Properties predicted by machine learning for materials that may not exist (not simulated directly).

[ML-DFT-r2SCAN] a-HfSiO4 with a crystalline Ag3Ni overlayer (remark: a learned potential made the glass): unrelaxed work of separation = 0.48 J/m²
[ML-DFT-r2SCAN] amorphous Fe0.71Cr0.18B0.11 (remark: a learned potential made the glass): formation energy = 0.18 eV/atom
[ML-r2SCAN+rVV10] Ca2CrN3 in C2/c, (110) surface: ionization energy = 2.15 eV
[ML-DFT-r2SCAN] Ag3Ba2La2 in #12: plasma frequency = 2.26 eV